## tetragonal CaLiSeF in P4/nmm
ML-r2SCAN results
effective mass of electrons in the (001) plane: 0.52 m₀

## tetragonal Ba3In2Se4S2 in I4/mmm
ML-r2SCAN results
effective mass of electrons in the (001) plane: 0.192 m₀

## tetragonal antimony pentachloride in P4/n
ML-r²SCAN+rVV10 results
effective mass of electrons in the (001) plane: 0.87 m₀

## SrZrN2 in P63/mmc
ML-r2SCAN results
effective mass of electrons in the (001) plane: 0.33 m₀

## Cs2Tl2PdRuCl6F6 in I4/mmm
ML-r2SCAN results
effective mass of electrons in the (001) plane: 17.8 m₀

## Ag2MnF6 in P42/mnm
ML-r2SCAN results
effective mass of electrons in the (001) plane: 2.61 m₀

## tetragonal Rb2PtBrCl3 in I4mm
ML-r²SCAN+rVV10 results
effective mass of electrons in the (001) plane: 0.88 m₀

## rhombohedral NiAu3S2 in R-3m
ML-r²SCAN+rVV10 results
effective mass of electrons in the (001) plane: 0.52 m₀

## rhombohedral calcium stannate in R3c
ML-r2SCAN results
effective mass of electrons in the (001) plane: 0.37 m₀

## Rb2ZnPu3O12 in R-3m
ML-r2SCAN results
effective mass of electrons in the (001) plane: 8.8 m₀

## tetragonal ScTi2Nb2FeO12 in I4
ML-r2SCAN results
effective mass of electrons in the (001) plane: 7.6 m₀

## rhombohedral CsMg4As3 in R-3m
ML-r²SCAN+rVV10 results
effective mass of electrons in the (001) plane: 0.251 m₀

## hexagonal MgMo2RuWS6O5 in P6_3mc
ML-r²SCAN+U results
effective mass of electrons in the (001) plane: 2.12 m₀

## tetragonal K5Pr4Ge4O16F in I-4
ML-r2SCAN results
effective mass of electrons in the (001) plane: 0.52 m₀

## tetragonal La2WO6 in P4_2/mnm
ML-r2SCAN results
effective mass of electrons in the (001) plane: 2.40 m₀

## tetragonal K3In5Te10Pb in I4/mcm
ML-r²SCAN+rVV10 results
effective mass of electrons in the (001) plane: 0.43 m₀

## ErSb(SeO4)2 in R-3m
ML-r2SCAN results
effective mass of electrons in the (001) plane: 0.91 m₀

## trigonal La3Bi2MoO9 in P-3m1
ML-r²SCAN+U results
effective mass of electrons in the (001) plane: 0.74 m₀

## rhombohedral Rb2ThI6 in R-3
ML-r²SCAN+rVV10 results
effective mass of electrons in the (001) plane: 7.3 m₀

## Ag2PtF6 in P42/mnm
ML-r2SCAN results
effective mass of electrons in the (001) plane: 2.11 m₀

## trigonal Sr3Rh2Ge4O14 in P321
ML-r2SCAN results
effective mass of electrons in the (001) plane: 5.5 m₀

## trigonal LiAgF2 in P3m1
ML-r²SCAN+rVV10 results
effective mass of electrons in the (001) plane: 0.60 m₀

## AlCrF6 in R-3
ML-r²SCAN+U results
effective mass of electrons in the (001) plane: 6.2 m₀

## trigonal K2MnCr3SeCl12 in P3m1
ML-r²SCAN+U+rVV10 results
effective mass of electrons in the (001) plane: 5.1 m₀